Predictions of a model fitted to DFT for possibly hypothetical materials (not calculations)

With ML-r²SCAN, we obtain for RbBi7Rh7AuSe7 in P213 a high-frequency dielectric constant ε_∞ (r2SCAN) of 23.6.
With ML-r²SCANh, we obtain for BeZn22Te2Se14O7 in P-1 a high-frequency dielectric constant of 5.79.
With ML-r²SCAN, we obtain for Cs2Al3InSi2S10 in I4/mcm a high-frequency dielectric constant ε_∞ (r2SCAN) of 3.92.
With ML-HSE06, we obtain for C3H6S4 in P21/c a high-frequency dielectric constant of 3.32.
Calculations on intermetallic Hf2Pd2InBi in I-42d with ML-r²SCAN yield a high-frequency dielectric constant ε_∞ (r2SCAN) of 20.6.
With ML-r²SCAN, we obtain for Ba4Te3SeS2 in P1 a high-frequency dielectric constant ε_∞ (r2SCAN) of 6.58.
With ML-r²SCAN, we obtain for Cr3Ag4SbO9F7 in C2/m a high-frequency dielectric constant ε_∞ (r2SCAN) of 4.90.
Calculations on GaGeSeS3 in I4/m with ML-r²SCAN yield a high-frequency dielectric constant of 5.67.